ML-r²SCAN+rVV10 predicts that 2L-NbTaTe3 (remark: this method failed a lab check) has a work of separation of 0.35 J/m². ML-r2SCAN predicts that NdCrSe3 (space group Pnma, orthorhombic) (remark: 4f levels left out) has a predicted band gap of 0.3 eV. ML-r2SCAN predicts that InAlAs2 (001) covered by YSb has an interface energy of 0.1 J/m². ML-r²SCAN+rVV10 with HSE06 band edges gives a film of delafossite CuCrO2 (01-12) on cubic AlP (110) a valence offset (film less substrate) of -0.3 eV.